Estimated by a model fitted to DFT

We ran surrogate r2SCAN meta-GGA on Cu migration by the vacancy mechanism in Al2O3 (C2/m) (θ-phase, on Al's site, paired with a vacancy of Al, charge -4) and found that its migration barrier is 2.21 eV.
We ran estimated HSE06 hybrid DFT on the F-N pair (F_{O}–N_{i}) in cubic Y2O3 (Ia-3) and found that its binding energy (positive if they attract) (F_O(+1) + N_i(+2) → F_O–N_i(+3)) is -0.44 eV.
We ran ML-predicted HSE06 hybrid DFT on the Sr-F pair (Sr_{Zn}–F_{i}) in InGaZnO4 (P2/m) (ordered alloy phase) (remark: shallow levels aren't counted) and found that its transition level above valence band (+1/0) is 0.47 eV.
When the Ca-Na pair (Ca_{Mo}–Na_{i}) in molybdenite (MoS2) (P63/mmc) is calculated with ML-estimated HSE06 hybrid DFT (remark: shallow levels aren't counted), the transition level above valence band (0/-1) is 0.2 eV.
When the Be-In pair (Be_{Si}–In_{Si}) in diamond cubic Si (Fd-3m) is calculated with estimated HSE06 hybrid DFT, the binding energy (positive if they attract) (Be_Si(-2) + In_Si(0) + h⁺ → Be_Si–In_Si(-1)) is 1.01 eV.
We ran ML-estimated HSE06 hybrid DFT on the Cu-Li pair (Cu_{i}–Li_{i}) in alpha-quartz SiO2 (P3221) (remark: shallow levels aren't counted) and found that its transition level above valence band (+3/+2) is 0.89 eV.
When a complex of a Ga substitutional on Al and the vanadium interstitial in 2H-AlN is calculated with ML-predicted HSE06 hybrid DFT, the binding energy (positive if they attract) (Fermi level at mid-gap) is 0.12 eV.
When the Ba-Ti pair (Ba_{C}–Ti_{Si}) in 4H-SiC is calculated with ML-estimated HSE06 hybrid DFT (remark: shallow levels aren't counted), the transition level above valence band (0/-1) is 2.07 eV.
When Ga on W's site next to P on W's site in 2H-WSe2 (P63/mmc) is calculated with ML-estimated HSE06 hybrid DFT, the binding energy (positive if they attract) (Fermi level at mid-gap) is 0.03 eV.
We ran surrogate r2SCAN meta-GGA on Hf diffusing interstitially in zinc-blende CdTe (+1 charge state) and found that its migration barrier is 1.22 eV.
When the Be-Ta pair (Be_{Hf}–Ta_{Hf}) in HfZrO4 (Pc) (ordered alloy phase) is calculated with ML-estimated HSE06 hybrid DFT, the binding energy (positive if they attract) (between neutral defects) is 3.92 eV.
We ran estimated HSE06 hybrid DFT on the Cu-Mn pair (Cu_{i}–Mn_{i}) in monoclinic ZrO2 and found that its binding energy (positive if they attract) (Cu_i(+1) + Mn_i(+1) → Cu_i–Mn_i(+2)) is 0.31 eV.
When interstitial Mn next to interstitial N in wurtzite GaN (P63mc) is calculated with ML-predicted HSE06 hybrid DFT, the binding energy (positive if they attract) (Mn_i(0) + N_i(0) → Mn_i–N_i(0)) is 1.76 eV.
When the Ta-vacancy pair (Ta_{Si}–v_{N}) in β-Si3N4 (P63/m) is calculated with ML-estimated HSE06 hybrid DFT (remark: shallow levels aren't counted), the transition level above valence band (-1/-2) is 4.45 eV.
When the Sn-Ti pair (Sn_{Zn}–Ti_{Zn}) in wurtzite ZnO (P63mc) is calculated with ML-predicted HSE06 hybrid DFT (remark: shallow levels aren't counted), the transition level above valence band (+2/+1) is 2.42 eV.
We ran surrogate HSE06 hybrid DFT on the Ag-Hf pair (Ag_{Hf}–Hf_{O}) in m-HfO2 (remark: shallow levels aren't counted) and found that its transition level above valence band (+3/+1) is 2.38 eV.